Estimated by a model fitted to DFT

β-Si3N4 (P63/m), first-neighbour pair formed by one Ga atom in place of a host Si atom and B at a site normally held by Si; surrogate HSE06; complex binding energy, B_Si(0) + Ga_Si(-1) → B_Si–Ga_Si(-1): 0.31 eV